Estimated by a model fitted to DFT

crystal & method & interface separation energy [J/m²] \\
\hline
I4/mcm TiSb2(112) on P63/mmc Tm(0001) & ML-r2SCAN+rVV10 & 2.64 \\